A fitted model's guesses for materials that may not exist (not calculations)

According to ML-r2SCAN+U, Po3GeO8(011) surface (C222) has a surface energy of 0.57 J/m2.
At the ML-r²SCAN level, BeCu on Si(111), with segregated Li shows an interface energy of 0.73 J/m².
According to ML-r²SCAN, V4Ru3Ir (Pmmm) has a plasma energy in r2SCAN of 4.82 eV.
According to ML-r2SCAN+rVV10, NaHoS2(0001) on CrB4(001) (remark: this method failed a lab check) has a work of separation of 0.49 J/m².